A fitted model's guesses for real and hypothetical materials (not calculations).

At the ML-r2SCAN level, As in Pt at 550 K shows a free energy of segregation to grain boundaries of -0.72 eV.
At the ML-r2SCAN level, Cu alloyed with Cd (T = 650 K) shows a free energy of segregation to grain boundaries of -0.50 eV.
At the ML-r2SCAN level, Ga in Al at 700 K shows a free energy of segregation to grain boundaries of -0.24 eV.
At the ML-r2SCAN level, S in Pd at 800 K shows a free energy of segregation to grain boundaries of -1.04 eV.
At the ML-r2SCAN level, Ga solute in hcp Co at 800 K shows a free energy of segregation to grain boundaries of -0.17 eV.
According to ML-r2SCAN, Au alloyed with Ta (T = 550 K) has a free energy of segregation to grain boundaries of -0.16 eV.
At the ML-r2SCAN level, Cl in Co at 800 K shows a free energy of segregation to grain boundaries of -1.22 eV.
At the ML-r2SCAN level, Mo alloyed with N (T = 650 K) shows a free energy of segregation to grain boundaries of -2.13 eV.
At the ML-r2SCAN level, Tl solute in hcp Co at 450 K shows a free energy of segregation to grain boundaries of -0.84 eV.
At the ML-r2SCAN level, Al alloyed with Ga (T = 900 K) shows a free energy of segregation to grain boundaries of -0.24 eV.
According to ML-r2SCAN, Ti alloyed with O (T = 800 K) has a free energy of segregation to grain boundaries of -0.07 eV.
At the ML-r2SCAN level, Al alloyed with Tl (T = 550 K) shows a free energy of segregation to grain boundaries of -0.76 eV.
At the ML-r2SCAN level, Mo alloyed with C (T = 600 K) shows a free energy of segregation to grain boundaries of -2.26 eV.
According to ML-r2SCAN, Ti alloyed with In (T = 600 K) has a free energy of segregation to grain boundaries of -0.23 eV.
According to ML-r2SCAN, Au alloyed with K (T = 400 K) has a free energy of segregation to grain boundaries of -1.05 eV.
According to ML-r2SCAN, Mo alloyed with Ca (T = 900 K) has a free energy of segregation to grain boundaries of -1.43 eV.
According to ML-r2SCAN, Ag alloyed with Fe (T = 800 K) has a free energy of segregation to grain boundaries of -0.10 eV.
At the ML-r2SCAN level, Ta alloyed with Ca (T = 450 K) shows a free energy of segregation to grain boundaries of -1.19 eV.
According to ML-r2SCAN, Cu alloyed with Be (T = 700 K) has a free energy of segregation to grain boundaries of -0.40 eV.
At the ML-r2SCAN level, Ta alloyed with F (T = 550 K) shows a free energy of segregation to grain boundaries of -1.44 eV.
According to ML-r2SCAN, Ti alloyed with Zr (T = 700 K) has a free energy of segregation to grain boundaries of -0.16 eV.
According to ML-r2SCAN, Cu alloyed with Mg (T = 600 K) has a free energy of segregation to grain boundaries of -0.46 eV.
According to ML-r2SCAN, Y solute in hcp Co at 600 K has a free energy of segregation to grain boundaries of -1.37 eV.
According to ML-r2SCAN, Al alloyed with Ca (T = 450 K) has a free energy of segregation to grain boundaries of -1.12 eV.
At the ML-r2SCAN level, Au alloyed with H (T = 800 K) shows a free energy of segregation to grain boundaries of -0.12 eV.
According to ML-r2SCAN, Pt alloyed with Cr (T = 550 K) has a free energy of segregation to grain boundaries of 0.07 eV.
At the ML-r2SCAN level, O solute in hcp Co at 600 K shows a free energy of segregation to grain boundaries of -0.89 eV.
According to ML-r2SCAN, Ag alloyed with Li (T = 700 K) has a free energy of segregation to grain boundaries of -0.09 eV.
At the ML-r2SCAN level, Mo alloyed with Na (T = 400 K) shows a free energy of segregation to grain boundaries of -1.24 eV.
At the ML-r2SCAN level, Al alloyed with Zn (T = 700 K) shows a free energy of segregation to grain boundaries of -0.16 eV.
At the ML-r2SCAN level, Ni alloyed with I (T = 900 K) shows a free energy of segregation to grain boundaries of -1.30 eV.
According to ML-r2SCAN, In in Ta at 650 K has a free energy of segregation to grain boundaries of -0.35 eV.